Surrogate-model predictions

At the ML-estimated r2SCAN+rVV10 level, cubic YB₆(111)/monoclinic MoO₂(010) shows a work of separation of 2.2 J/m².
According to ML-estimated r2SCAN+rVV10, rhombohedral NaErS₂(0001)/rhombohedral RbHoS₂(0001) has a work of separation of 1.2 J/m².
According to ML-estimated r2SCAN+rVV10, Pm-3m Ba3SnO(110) on R-3c LaAlO3(11-20) (remark: this method failed a lab check: work of separation) has a work of separation of 0.9 J/m².
According to ML-estimated r2SCAN+rVV10, α-Th(111)/cubic CdTe(110) (remark: this method failed a lab check: work of separation) has a work of separation of 1.5 J/m².
At the ML-estimated r2SCAN+rVV10 level, Pm-3m YZn(100) on C2221 Y3TaO7(100) (remark: this method failed a lab check: work of separation) shows a work of separation of 1.6 J/m².
According to ML-estimated r2SCAN+rVV10, hexagonal K₃As(10-10)/rhombohedral InF₃(01-12) has a work of separation of 1.3 J/m².
At the ML-estimated r2SCAN+rVV10 level, cubic ScAl₃(111)/cubic BaZrO₃(100) (remark: this method failed a lab check: work of separation) shows a work of separation of 1.2 J/m².
At the ML-estimated r2SCAN+rVV10 level, Cmcm BaPdS2(010) on R-3m MgB9N(10-11) shows a work of separation of 1.5 J/m².
At the ML-estimated r2SCAN+rVV10 level, trigonal Ti₃O(0001)/cubic C(111) (remark: this method failed a lab check: work of separation) shows a work of separation of 6.9 J/m².
According to ML-estimated r2SCAN+rVV10, face-centered cubic Ag(100)/orthorhombic Cu₃Sn(100) has a work of separation of 2.1 J/m².
At the ML-estimated r2SCAN+rVV10 level, tetragonal Nb₃Si(100)/orthorhombic NbB(010) shows a work of separation of 4.4 J/m².
According to ML-estimated r2SCAN+rVV10, Pm-3m PbTiO3(110) on F-43m LiZnN(110) has a work of separation of 1.5 J/m².
According to ML-estimated r2SCAN+rVV10, body-centered cubic Na(100)/orthorhombic SrHfO₃(010) (remark: this method failed a lab check: work of separation) has a work of separation of 1 J/m².
At the ML-estimated r2SCAN+rVV10 level, rhombohedral ZnSnF₆(01-12)/orthorhombic K₂SO₄(100) shows a work of separation of 0.5 J/m².
At the ML-estimated r2SCAN+rVV10 level, CsCl-type PrMg(100)/rutile-type IrO₂(101) shows a work of separation of 5.1 J/m².
At the ML-estimated r2SCAN+rVV10 level, α-W(110)/trigonal BaMg₂Sb₂(10-11) (remark: this method failed a lab check: work of separation) shows a work of separation of 1.6 J/m².